Learned estimates of DFT results (not simulated directly):

ML-r²SCAN with HSE06 band edges run on ReSi/diamond(111) Schottky contact (remark: this method failed a lab check) finished: E_F − E_v at the interface = 0.91 eV
ML-r²SCAN with HSE06 band edges run on Zr2Rh on Ge(001) (remark: this method failed a lab check) finished: E_F − E_v at the interface = 0.23 eV
ML-r²SCAN with HSE06 band edges run on NiB on ZnTe(110) (remark: this method failed a lab check) finished: E_F − E_v at the interface = 0.92 eV
ML-r²SCAN with HSE06 band edges run on ScIr2/Ge(111) Schottky contact (remark: this method failed a lab check) finished: E_F − E_v at the interface = 0.18 eV
ML-r²SCAN with HSE06 band edges run on HfRh/ZnO(10-10) Schottky contact (remark: this method failed a lab check) finished: E_F − E_v at the interface = 2.82 eV
ML-r²SCAN with HSE06 band edges run on LaIr2/Ge(110) Schottky contact (remark: this method failed a lab check) finished: E_F − E_v at the interface = 0.06 eV
ML-r²SCAN with HSE06 band edges run on Mo2C/Si(111) Schottky contact, with segregated Ag (remark: this method failed a lab check) finished: E_F − E_v at the interface = 0.63 eV
ML-r²SCAN with HSE06 band edges run on FeAl/4H-SiC(0001) Schottky contact (remark: this method failed a lab check) finished: E_F − E_v at the interface = 1.94 eV
ML-r²SCAN with HSE06 band edges run on V3Si on SiGe(001) (remark: this method failed a lab check) finished: E_F − E_v at the interface = 0.38 eV
ML-r²SCAN with HSE06 band edges run on PdSn/CdZnTe2(110) Schottky contact (remark: this method failed a lab check) finished: E_F − E_v at the interface = 0.77 eV
ML-r²SCAN with HSE06 band edges run on Ta2Ni/ZnTe(110) Schottky contact (remark: this method failed a lab check) finished: E_F − E_v at the interface = 0.95 eV
ML-r²SCAN with HSE06 band edges run on PdSi on β-Ga2O3(001) (remark: this method failed a lab check) finished: E_F − E_v at the interface = 3.70 eV
ML-r²SCAN with HSE06 band edges run on TiIr/GaN(000-1) Schottky contact (remark: this method failed a lab check) finished: E_F − E_v at the interface = 2.51 eV
ML-r²SCAN with HSE06 band edges run on Sm/β-Ga2O3(100) Schottky contact (remark: this method failed a lab check; 4f levels left out) finished: E_F − E_v at the interface = 4.19 eV
ML-r²SCAN with HSE06 band edges run on Ta/GaN(0001) Schottky contact (remark: this method failed a lab check) finished: E_F − E_v at the interface = 2.52 eV
ML-r²SCAN with HSE06 band edges run on ScGe/InAs(110) Schottky contact (remark: this method failed a lab check) finished: E_F − E_v at the interface = 0.79 eV
ML-r²SCAN with HSE06 band edges run on Zr2Pd/Ga2AsSb(110) Schottky contact (remark: this method failed a lab check) finished: E_F − E_v at the interface = 0.38 eV
ML-r²SCAN with HSE06 band edges run on LaS on AlGaSb2(001) (remark: this method failed a lab check) finished: E_F − E_v at the interface = 0.31 eV
ML-r²SCAN with HSE06 band edges run on MoB/BP(001) Schottky contact (remark: this method failed a lab check) finished: E_F − E_v at the interface = 0.73 eV
ML-r²SCAN with HSE06 band edges run on Ti4P3/GaN(0001) Schottky contact (remark: this method failed a lab check) finished: E_F − E_v at the interface = 2.71 eV
ML-r²SCAN with HSE06 band edges run on MoSi2/ZnO(0001) Schottky contact (remark: this method failed a lab check) finished: E_F − E_v at the interface = 2.99 eV
ML-r²SCAN with HSE06 band edges run on ScPt on AlGaAs2(110) (remark: this method failed a lab check) finished: E_F − E_v at the interface = 0.98 eV
ML-r²SCAN with HSE06 band edges run on La3In on CdSe(10-10) (remark: this method failed a lab check) finished: E_F − E_v at the interface = 1.89 eV
ML-r²SCAN with HSE06 band edges run on IrSn2/Ga2AsSb(110) Schottky contact (remark: this method failed a lab check) finished: E_F − E_v at the interface = 0.18 eV